HfSiS–1L-GeSe interface
functional: ML-r²SCAN+rVV10 with HSE06 band edges
remark: this method failed a lab check
electron barrier: 1.40 eV

zinc cadmium bismuth oxide Zn3Cd4Bi6O16 (P63, no. 173)
functional: ML-HSE06
electronic permittivity: 4.48